According to ML-DFT-r2SCAN, U4FeCu12 (Im-3m, #229) has a bulk modulus of 117 GPa. At the ML-DFT-r2SCAN level, InP2 (P-6m2) shows a bulk modulus of 60 GPa. At the ML-r2SCAN+rVV10 level, Cs3Ba3Na3GaSb6 (C2/m, #12) shows a bulk modulus of 22.2 GPa. According to ML-DFT-r2SCAN, Nb3AuN (Cmcm, #63) has a bulk modulus of 219 GPa. At the ML-DFT-r2SCAN level, LaV3Se3 (P63/m, #176) shows a bulk modulus of 61 GPa. At the ML-r2SCAN+rVV10 level, hexahydroborite (Ca[B(OH)4]2·2H2O) shows a bulk modulus of 46.1 GPa. At the ML-DFT-r2SCAN level, Ra4Hg4As (P-3m1, #164) shows a bulk modulus of 21.9 GPa. At the ML-r2SCAN+rVV10 level, VAg2BiTeS6 (R-3, #148) shows a bulk modulus of 48.7 GPa.